formula & symmetry & case & method & remark & result \\
\hline
tetragonal Ge4 Pd1 Sr15 & P4/mmm & - & ML-r2SCAN meta-GGA & - & heat of formation -0.36 eV per atom \\
tetragonal C9 Er2 La6 S1 Ta2 & P4/mbm & - & ML-r2SCAN meta-GGA & - & heat of formation -0.61 eV per atom \\
film of CoAl(110) on Zr-terminated SrZrO$_{3}$(101) (orthorhombic perovskite type) & - & - & ML-r2SCAN+rVV10 with HSE06 band edges & - & n-type barrier height 2.04 eV \\
amorphous Zr$_{0.76}$Y$_{0.18}$Ti$_{0.06}$O$_{1.91}$ & - & - & ML-r2SCAN+rVV10 & a learned potential made the glass & mass density 5.39 g cm⁻³ \\
MgH$_{2}$(100) (P4$_{2}$/mnm)/C(111) (Fd$\bar{3}$m) heterostructure, fit 4 & - & - & ML-r2SCAN+rVV10 with HSE06 band edges & - & valence-band edge of MgH$_{2}$ above that of C -1.39 eV \\
orthorhombic Hf1 S3 Se1 Sn2 & Pnma & - & ML-r2SCAN+rVV10 & - & heat of formation -1.01 eV per atom \\
orthorhombic Na1 Se2 Tm1 & P2$_{1}$2$_{1}$2$_{1}$ & Na self-interstitial & ML-HSE06 hybrid DFT & further charges may be stable; 4f levels left out & charge-state transition level (1+/0) referenced to the VBM 2.68 eV \\
Pd$_{5}$B$_{2}$ on H-terminated diamond(110) & - & - & ML-r2SCAN meta-GGA & - & energy per unit interface area 0.54 J m⁻² \\
hexagonal Al1 Ta2 Zn3 & P6$_{3}$/mmc & - & ML-r2SCAN meta-GGA & - & average linear thermal expansion coefficient at 300 K 9.3 10⁻⁶/K \\
crystalline VW deposited on amorphous HfO$_{2}$ & - & - & ML-r2SCAN meta-GGA & a learned potential made the glass & rigid work of separation 3.23 J m⁻² \\
Pt5Bi2As2 & Cmce & - & ML-r2SCAN meta-GGA & - & plasma energy 3.24 eV \\
triclinic Cr1 O6 Y2 Zr1 & P$\bar{1}$ & - & ML-r2SCAN+U & without LO-TO splitting & highest Γ-point phonon frequency 685 cm^-1 \\
tetragonal Rh2 Sc1 Si2 (0 0 1) surface & I4/mmm & - & ML-r2SCAN meta-GGA & - & electron work function 3.23 eV \\
In0.9375Ga0.0625As/GaAs0.1875Sb0.8125 on InAs0.875P0.125(001) & - & - & ML-HSE06+SOC & this method failed a lab check & conduction-band edge of GaAs$_{0.1875}$Sb$_{0.8125}$ above that of In$_{0.9375}$Ga$_{0.0625}$As 0.70 eV \\
amorphous P oxynitride with 64% N & - & - & ML-r2SCAN+rVV10 & a learned potential made the glass & E$_{form}$ -1.29 eV per atom \\
triclinic Ca3 I8 Pb1 (1 0 0) surface & P$\bar{1}$ & - & ML-r2SCAN meta-GGA & - & surface energy γ 0.12 J m⁻² \\
monoclinic Ga3 Ir2 Sc2 (0 0 1) surface & C2/m & - & ML-r2SCAN meta-GGA & - & surface energy γ 1.47 J m⁻² \\
triclinic Hf1 Se8 Zr3 & P1 & Zr self-interstitial & ML-r2SCAN with HSE06 band edges & further charges may be stable & charge-state transition level (1+/0) referenced to the VBM 1.03 eV \\
orthorhombic Ag1 I2 Rb1 & Cmcm & for T = 300 K & ML-r2SCAN+rVV10 & - & monoisotopic lattice thermal conductivity 0.37 W/m-K \\
amorphous Al$_{0.49}$B$_{0.32}$Li$_{0.19}$O$_{1.31}$ & - & - & ML-r2SCAN+rVV10 & a learned potential made the glass & mass density 2.53 g cm⁻³ \\
CuS$_{2}$ on AlGaSb$_{2}$(110) & - & - & ML-r2SCAN meta-GGA & - & energy per unit interface area -0.46 J m⁻² \\
Li solute in Cu at 750 K & - & - & ML-r2SCAN meta-GGA & - & segregation free energy at grain boundaries (ΔF$_{seg}$) -0.23 eV \\
hexagonal Cu2 Hf3 Ti1 Zn3 & P$\bar{6}$2m & - & ML-r2SCAN meta-GGA & - & heat of formation -0.21 eV per atom \\
amorphous In77Sn23 oxide & - & - & ML-r2SCAN+rVV10 & a learned potential made the glass & E$_{form}$ -1.77 eV per atom \\
Pd(111) contact to 1L-TiS$_{3}$ & - & - & ML-r2SCAN+rVV10 with HSE06 band edges & this method failed a lab check & n-type barrier height 0.33 eV \\
BaThV2O8 & R-3 & - & ML-r2SCAN meta-GGA & - & effective mass of electrons 4.4 m_e \\
orthorhombic Ga1 S6 Y3 & Cmc2$_{1}$ & Ga antisite on the Y site, in the growth regime where the defect forms most readily & ML-r2SCAN with HSE06 band edges & further charges may be stable & formation energy with the Fermi level at midgap 1.10 eV \\
triclinic Al1 Ga1 Nd1 O6 Tb1 & P$\bar{1}$ & - & ML-r2SCAN meta-GGA & - & effective mass of electrons 0.68 m_e \\
orthorhombic Al1 Te6 Y3 & Cmc2$_{1}$ & - & ML-r2SCAN and r2SCAN+rVV10 & - & ε(0) 14.4 \\
monoclinic Ge2 P3 Sb1 Zn2 & C2 & Ge antisite on the Zn site, in the growth regime where the defect forms most readily & ML-r2SCAN with HSE06 band edges & further charges may be stable & formation energy with the Fermi level at midgap 1.46 eV \\
InSe(0001) (P6$_{3}$/mmc)/CaHI(001) (P4/nmm) heterostructure & - & - & ML-r2SCAN+rVV10 with HSE06 band edges & - & valence-band edge of InSe above that of CaHI 1.05 eV \\
SrDy2CuO5 & P21/m & neutral O vacancy, O-rich & ML-r2SCAN meta-GGA & - & E$_{form}$ 3.32 eV \\